Surrogate-model predictions

ML-estimated HSE06 run on ferroelectric orthorhombic HfO2, first-neighbour pair formed by the C-on-Hf substitution and one Re atom in place of a host Hf atom finished: binding energy (positive if they attract) (between neutral defects) = 0.7 eV
estimated HSE06 run on β-Ga2O3, nearest-neighbor pair of a sodium atom occupying a gallium site and a Ga_O substitution finished: defect-pair binding energy for Ga_O(+3) + Na_Ga(-2) → Ga_O–Na_Ga(+1) = 3.36 eV
surrogate HSE06 run on α-GaN, B on the Ga sublattice and substitutional La on the Ga site on neighbouring sites finished: binding energy in the neutral charge state = 0.57 eV
ML-HSE06 run on silicon, Fe_i-O_i pair finished: charge-conserving binding energy for Fe_i(+1) + O_i(0) → Fe_i–O_i(+1) = 0.44 eV
ML-HSE06 run on α-Al2O3, Be_Al-Zr_Al complex finished: binding energy when E_F lies at the conduction band's bottom = -0.04 eV
ML-predicted HSE06 run on monoclinic ZrO2 in No. 14, Ga substituting for Zr paired with a vanadium interstitial finished: binding energy (positive if bound) for Ga_Zr^{-} + vanadium_i^{3+} -> (Ga_Zr-vanadium_i)^{2+} = 1.56 eV
ML-predicted HSE06 run on 4H-SiC, complex of a Sc atom occupying a C site and a Si atom occupying a C site finished: binding energy with pair and constituents neutral = 0.4 eV